Surrogate-model predictions

| Crystal | System | Functional | Pair binding energy for Cu_i^1+ + Li_i^1+ -> (Cu_i-Li_i)^2+ (positive if bound) [eV] |
|---|---|---|---|
| baddeleyite-type HfO2 | Cu_i-Li_i pair | surrogate HSE06 hybrid DFT | 0.01 |